Values estimated by a neural network (not calculations):

orthorhombic Sr-U-Pd-Ga compound Sr₂UPdGa₄ (Amm2) | ML-DFT-r2SCAN | elastic stiffness constant C66: 45.3 GPa